Within ML-r2SCAN with HSE06's shift, amorphous Ge₀.₂Sb₀.₃₃Te₀.₁₆Se₀.₃₁ (remark: a learned potential made the glass; this method failed a lab check) is found to have an estimated E_Tauc of 0.62 eV.

amorphous Ta₀.₁₂Te₀.₅₁S₀.₃₇ was studied in ML-r2SCAN with HSE06's shift (remark: a learned potential made the glass; this method failed a lab check), where its estimated E_Tauc equals 0.77 eV.